compound	theory	remark	formation energy [eV/atom]
amorphous As39Ge21S24Te16	ML-r²SCAN+D3	a learned potential made the glass	0.0
SiO2-La2O3-TiO2 glass (molar ratio 60.5:16.3:23.3)	ML-r2SCAN	a learned potential made the glass	-3.2
amorphous As71La29 oxide	ML-r2SCAN	a learned potential made the glass	-2.4
Te64Si20Ge16 glass	ML-r²SCAN+D3	a learned potential made the glass	0.0
Si0.65Y0.22Ta0.13O1.81N0.1 glass	ML-r2SCAN	a learned potential made the glass	-3.0
amorphous As84Ti16 oxynitride with 12% N	ML-r2SCAN	a learned potential made the glass	-1.8
glassy Ga69Ge31	ML-r²SCAN+D3	a learned potential made the glass	-0.4
Te52S35Si11Ga2 glass	ML-r²SCAN+D3	a learned potential made the glass	-0.2
Si0.74Sc0.17Y0.09O1.48N0.26 glass	ML-r2SCAN	a learned potential made the glass	-2.8
amorphous Te23As13Se64	ML-r²SCAN+D3	a learned potential made the glass	0.1
Al2O3-SiO2-TiO2 glass (molar ratio 30.7:57.5:11.8)	ML-r2SCAN	a learned potential made the glass	-3.0
Sc2O3-SiO2-MgO glass (molar ratio 22:45.1:32.9)	ML-r2SCAN	a learned potential made the glass	-3.2